| Crystal | Functional | Remark | Static dielectric constant |
|---|---|---|---|
| amorphous Ni78Y13Si9 oxide | ML-r2SCAN meta-GGA | a learned potential made the glass | 12.5 |
| amorphous As28Ge25Te47 | ML-r2SCAN meta-GGA | a learned potential made the glass | 22.0 |
| a-In0.58Sn0.29Zr0.08Zn0.05Ox | ML-r2SCAN meta-GGA | a learned potential made the glass | 16.3 |
| amorphous Zr69Al28B3 oxynitride with 52% N | ML-r2SCAN meta-GGA | a learned potential made the glass | 23.6 |
| amorphous yttrium aluminum bismuth oxynitride (Y0.47Al0.33Bi0.2O1.072N0.285) | ML-r2SCAN meta-GGA | a learned potential made the glass | 17.9 |
| amorphous silicon magnesium oxynitride (Si0.84Mg0.16O0.249N1.061) | ML-r2SCAN meta-GGA | a learned potential made the glass | 8.7 |
| amorphous Sb48In13S29Se10 | ML-r2SCAN meta-GGA | a learned potential made the glass | 33.7 |
| a-As–P–Se–S (11 at.% As, 11 at.% P, 62 at.% Se and 16 at.% S) | ML-r2SCAN meta-GGA | a learned potential made the glass | 9.0 |